{"compound": "SrBi2O4 (strontium bismuth oxide)", "space_group": "C2/m", "system": "point defect Pb_Bi", "method": "an ML model of the study of a defect (r²SCAN+rVV10, against HSE06's band edges)", "remark": "further charges may be stable", "E_f(defect) at EF = (EV + EC)/2 for the most favorable chemical potentials [eV]": 0.42}
{"compound": "C7H6N2O8", "space_group": "C2", "system": "point defect H_i, in the growth limit that most favours this defect", "method": "ML-r²SCAN with HSE06 band edges", "remark": "further charges may be stable", "formation energy with the Fermi level at midgap [eV]": 0.88}
{"compound": "Ta2Pd3Se8 (tantalum palladium selenide)", "space_group": "Pbam", "system": "point defect Fe_Ta, in the growth limit that most favours this defect", "method": "ML-r²SCAN with HSE06 band edges", "remark": "further charges may be stable", "formation energy with the Fermi level at midgap [eV]": 1.25}
{"compound": "grossular (Ca3Al2Si3O12)", "system": "point defect N_O, in the growth limit that most favours this defect", "method": "ML-r²SCAN with HSE06 band edges", "remark": "further charges may be stable", "formation energy with the Fermi level at midgap [eV]": 2.06}